Estimates for ideal, clean interfaces

Q: What does ML-estimated r²SCAN+rVV10 give for the HfO₂(100) [P4₂/nmc]/CaPtF₆(011̄2) [R3̄] interface?
A: The W_sep is 0.77 J/m2.

Task: estimate the ML-estimated r²SCAN+rVV10 result for the Al₂O₃(100) [C2/m]/BaHCl(001) [P4/nmm] interface.
Answer: W_sep 0.31 J/m2

Task: estimate the ML-estimated r²SCAN+rVV10 result for the Mg(0001) [P6₃/mmc]/LaPt₂(100) [Fd3̄m] interface.
Answer: W_sep 2.26 J/m2

Task: estimate the ML-estimated r²SCAN+rVV10 result for the MgPdF₆(011̄2) [R3̄]/ZnO(101̄0) [P6₃mc] interface.
Answer: W_sep 0.85 J/m2